Surrogate-model predictions

| Compound | Symmetry | Case | Method | Result |
|---|---|---|---|---|
| wurtzite GaN | P63mc | La on Ga's site next to a vacancy of Ga | ML-HSE06 | stabilization energy of the pair in La_Ga(0) + v_Ga(0) → La_Ga–v_Ga(0) 1.31 eV |
| sinoite (Si2N2O) | - | sulfur in place of one nitrogen atom beside an Al_Si substitution | ML-estimated HSE06 | binding energy, neutral complex from neutral partners 5.69 eV |
| zinc-blende GaAs | F-43m | Nb_Ga substitutional defect adjacent to the Si_As substitutional defect | ML-predicted HSE06 | neutral binding energy 1.19 eV |
| β-Ga2O3 | C2/m | Cl on the O sublattice paired with the Li_i defect at nearest-neighbour distance | surrogate HSE06 | binding energy, neutral complex from neutral partners -0.35 eV |
| beta-Si3N4 | P63/m | Se atom occupying a N site paired with a Na interstitial | ML-estimated HSE06 | complex binding energy, Se_N(-1) + Na_i(+1) → Se_N–Na_i(0) 1.58 eV |
| monoclinic ZrO2 | P21/c | nearest-neighbour configuration of one B atom in place of a host Zr atom and the N-on-O substitution | ML-predicted HSE06 | stabilization energy of the pair in B_Zr(-1) + N_O(-1) → B_Zr–N_O(-2) 0.1 eV |
| monoclinic HfO2 | - | Cu at an interstitial site and a single Hf vacancy on neighbouring sites | surrogate HSE06 | binding energy at E_F = the conduction band's bottom 1.54 eV |
| wurtzite AlN | - | substitutional Mn on the Al site and Zr on the Al sublattice on neighbouring sites | ML-HSE06 | binding energy (positive if they attract) (Fermi level at mid-gap) 0.76 eV |
| zircon-type HfSiO4 | - | complex of Al on the Hf site and W in place of one Si atom | estimated HSE06 | pair binding energy at total charge -3 -0.16 eV |
| 4H-SiC | - | complex of Ba in place of one C atom and Bi on the Si site | ML-predicted HSE06 | energy lowering upon pairing, Ba_C(0) + Bi_Si(+1) → Ba_C–Bi_Si(+1) 1.16 eV |
| diamond cubic Si | Fd-3m | complex of silver on the silicon site and substitutional gold on the silicon sublattice | ML-predicted HSE06 | reaction energy gain for Ag_Si(0) + Au_Si(0) → Ag_Si–Au_Si(0) 1.72 eV |
| zircon, ZrSiO4 | - | C on O's site next to Mn on Si's site | ML-HSE06 | pair binding energy at total charge 0 2.28 eV |
| theta-Al2O3 | - | interstitial Cl next to interstitial H | ML-estimated HSE06 | energy lowering upon pairing, Cl_i(-1) + H_i(-1) → Cl_i–H_i(-2) 0.02 eV |
| hexagonal La2O3 | P-3m1 | Fe_La-Sc_La pair | estimated HSE06 | pair binding energy at total charge -3 0.23 eV |
| B3 AlAs | - | nearest-neighbour pair of the Li-on-Al substitution and one C atom in place of a host As atom | ML-HSE06 | binding energy (positive if they attract) (C_As(-1) + Li_Al(0) + h⁺ → C_As–Li_Al(0)) 0.24 eV |
| InGaZnO4 | P2/m | extra F atom between lattice sites and Ca substituting for Zn side by side, an ordered alloy | ML-predicted HSE06 | complex binding energy for total charge -1 0.58 eV |